# Output of a DFT surrogate for possibly hypothetical materials (not calculations)

formula	symmetry	case	functional	barrier height for migration [eV]
monoclinic Ti6Sr2O13	#12	diffusion of interstitial Sr, ion charge: 2, path: the easiest	ML-HSE06 on a learned potential's paths	2.34